crystal & space group & system & theory & E_form [eV] \\
\hline
SrNiSiN & P4/nmm & neutral N vacancy, N-rich & ML-DFT (r2SCAN) & 2.50 \\